Surrogate-model predictions

| crystal | functional | remark | result |
|---|---|---|---|
| P63/mmc Sr(0001) on Fddd RuGa2(001) | ML-r²SCAN+rVV10 | this method failed a lab check: work of separation | work of separation (WoS) 2.13 J m-2 |
| BaSnO₃(110) covered by NiAl(110) | ML-r²SCAN+rVV10 | this method failed a lab check: work of separation | work of separation (WoS) 1.95 J m-2 |
| Tm(0001) covered by Mo₃Si(111) | ML-r²SCAN+rVV10 | - | work of separation (WoS) 3.87 J m-2 |
| Sr₂NI(10-14) covered by Pt(110) | ML-r²SCAN+rVV10 | this method failed a lab check: work of separation | work of separation (WoS) 2 J m-2 |
| TiO₂(101) [P4₂/mnm] covered by CoSi(111) | ML-r²SCAN+rVV10 | this method failed a lab check: work of separation | work of separation (WoS) 1.61 J m-2 |
| NiAl(110) deposited on TiSi₂(001) (C49 structure) | ML-r²SCAN+rVV10 | this method has passed no lab check, and failed one on pairs that react | interfacial cleavage energy 2.85 J m-2 |
| P6422 TaSi2(10-11) on Fm-3m Ni(110) | ML-r²SCAN+rVV10 | - | work of separation (WoS) 4.73 J m-2 |
| Fm-3m PbF2(110) on R-3m SnSb2Te4(0001) | ML-r²SCAN+rVV10 | - | work of separation (WoS) 0.23 J m-2 |
| Ag₂GeO₃(010) covered by Ru(0001) | ML-r²SCAN+rVV10 | this method failed a lab check: work of separation | work of separation (WoS) 2.17 J m-2 |
| P63/mmc Hf(0001) on F-43m ZnS(100) | ML-r²SCAN+rVV10 | this method failed a lab check: work of separation | work of separation (WoS) 2.66 J m-2 |
| GdGaO₃(001) covered by Si(110) | ML-r²SCAN+rVV10 | - | work of separation (WoS) 2.04 J m-2 |
| LaOF(100) covered by Ge(110) | ML-r²SCAN+rVV10 | - | work of separation (WoS) 1.27 J m-2 |
| CdCN₂(01-12) covered by SrGeTeO₆(11-20) | ML-r²SCAN+rVV10 | - | work of separation (WoS) 0.98 J m-2 |
| SrMg₂N₂(10-11) covered by AgInSe₂(110) | ML-r²SCAN+rVV10 | - | work of separation (WoS) 0.72 J m-2 |
| Fm-3m Ni(100) on C2/c Cu6Sn5(001) | ML-r²SCAN+rVV10 | - | work of separation (WoS) 3.21 J m-2 |
| Ba₂ZrO₄(001) covered by LuNiSb(100) | ML-r²SCAN+rVV10 | - | work of separation (WoS) 1.44 J m-2 |
| Cu₃Al(021) covered by Fe(111) | ML-r²SCAN+rVV10 | - | work of separation (WoS) 3.41 J m-2 |
| SnF₃(100) covered by RbF(100) | ML-r²SCAN+rVV10 | - | work of separation (WoS) 0.21 J m-2 |
| CuInTe₂(103) covered by Sn(110) | ML-r²SCAN+rVV10 | this method failed a lab check: work of separation | work of separation (WoS) 0.75 J m-2 |
| ScNbO₄(010) covered by Sn(100) | ML-r²SCAN+rVV10 | this method failed a lab check: work of separation | work of separation (WoS) 0.45 J m-2 |
| ZrRu(100) covered by CrB(111) | ML-r²SCAN+rVV10 | - | work of separation (WoS) 4.48 J m-2 |
| Zr₅Te₆(11-20) covered by Os(0001) | ML-r²SCAN+rVV10 | - | work of separation (WoS) 3.14 J m-2 |
| RuAl(110) covered by CuS₂(110) | ML-r²SCAN+rVV10 | - | work of separation (WoS) 3.32 J m-2 |
| TaN(10-10) [P-6m2] covered by MoP(10-11) | ML-r²SCAN+rVV10 | - | work of separation (WoS) 2.5 J m-2 |